Estimates, from a fitted model

Columns: ML-estimated shear modulus [GPa]; ML-estimated heat of formation [eV/atom]
monoclinic Pb2AlF7 (P21/c, #14) is 27.2 -2.94
Hf3SiC2 (P63/mmc) is 134 -1.00
hexagonal CrSi1.97N0.03 (P6222, #180) is 156 -0.28
SrKF3 is 22.8 -3.69
VGe2 (vanadium digermanide) is 107 -0.17
Mn3B2Ge3O12 is 66 -2.23
B0.8P0.2 is 199 -0.37
NdVZn5Co3 is 46.6 -0.22